Machine-learning estimates, not calculations

| Formula | Method | Remark | Result |
|---|---|---|---|
| monoclinic Ir₄Si₅(001) on a trigonal silver subfluoride (011̄1) substrate | estimated r²SCAN+rVV10 | - | separation work 2.42 J m⁻² |
| PbFCl-type neodymium oxychloride (001) on a rock-salt potassium iodide (100) substrate | estimated r²SCAN+rVV10 | - | separation work 0.17 J m⁻² |
| bcc niobium(110) on a hexagonal sodium arsenide (101̄0) substrate | estimated r²SCAN+rVV10 | this method failed a lab check: work of separation | separation work 1.16 J m⁻² |
| orthorhombic hafnium monosilicide (001) on a tetragonal bismuth oxyselenide (112) substrate | estimated r²SCAN+rVV10 | this method failed a lab check: work of separation | separation work 1.92 J m⁻² |
| L10 platinum manganese (110) on a cubic SrPd₂(110) substrate | estimated r²SCAN+rVV10 | - | separation work 2.89 J m⁻² |
| P-43m Cu3VS4(110) on C2/m SrBi2O4(100) | estimated r²SCAN+rVV10 | - | separation work 0.54 J m⁻² |
| cubic MgAg(100) on a cubic germanium telluride (100) substrate | estimated r²SCAN+rVV10 | this method failed a lab check: work of separation | separation work 1.12 J m⁻² |
| cubic lead telluride (111) on a rhombohedral Sr₃P₂O₈(0001) substrate | estimated r²SCAN+rVV10 | - | separation work 0.41 J m⁻² |
| cubic vanadium nitride (100) on a PbFCl-type barium hydride bromide (001) substrate | estimated r²SCAN+rVV10 | this method failed a lab check: work of separation | separation work 0.37 J m⁻² |
| orthorhombic nickel germanide (001) on a WC-type zirconium monotelluride (112̄0) substrate | estimated r²SCAN+rVV10 | - | separation work 1.84 J m⁻² |
| Cmcm ScGe2(010) on I4/mcm Hf2Si(211) | estimated r²SCAN+rVV10 | - | separation work 3.36 J m⁻² |
| body-centered tetragonal indium(101) on a rhombohedral NaInS₂(101̄1) substrate | estimated r²SCAN+rVV10 | this method failed a lab check: work of separation | separation work 0.44 J m⁻² |
| Pm-3m HoRh(111) on I4/mcm Ta2B(001) | estimated r²SCAN+rVV10 | - | separation work 4.29 J m⁻² |
| tetragonal MnGa(001) on a tetragonal Ba₂Nb₅O₉(001) substrate | estimated r²SCAN+rVV10 | - | separation work 1.8 J m⁻² |
| monoclinic strontium pyroborate (100) on a double perovskite tricalcium tungstate (001) substrate | estimated r²SCAN+rVV10 | - | separation work 1.08 J m⁻² |
| cubic copper(I) bromide (111)A on a hexagonal cadmium sulfide (0001)B substrate | estimated r²SCAN+rVV10 | - | separation work 1.26 J m⁻² |
| tetragonal ditungsten boride (211) on a fcc platinum(110) substrate | estimated r²SCAN+rVV10 | - | separation work 5.36 J m⁻² |
| titanium nitride (001) bonded to rutile-structured tin dioxide (110) | estimated r²SCAN+rVV10 | this method failed a lab check: a work of adhesion's change between two substrates | ideal work of separation (W_sep) 2.06 J m⁻² |
| cubic lanthanum antimonide (100) on an orthorhombic bismuth trifluoride (010) substrate | estimated r²SCAN+rVV10 | this method failed a lab check: work of separation | separation work 0.82 J m⁻² |
| P63/mmc Co(10-10) on Pm-3m ScAl3(110) | estimated r²SCAN+rVV10 | - | separation work 3.98 J m⁻² |
| Fm-3m Pt(111) on Pnma P2O5(100) | estimated r²SCAN+rVV10 | this method failed a lab check: work of separation | separation work 0.31 J m⁻² |
| cerium(111) bonded to fluorite-structured cadmium fluoride (110) | estimated r²SCAN+rVV10 | this method failed a lab check: a work of adhesion's change between two substrates | ideal work of separation (W_sep) 3 J m⁻² |
| cubic zirconium dodecaboride (100) on a cubic gallium phosphide (100) substrate | estimated r²SCAN+rVV10 | this method failed a lab check: work of separation | separation work 2.7 J m⁻² |
| orthorhombic platinum silicide (100) on a tetragonal BaNb₄O₆(001) substrate | estimated r²SCAN+rVV10 | - | separation work 1.72 J m⁻² |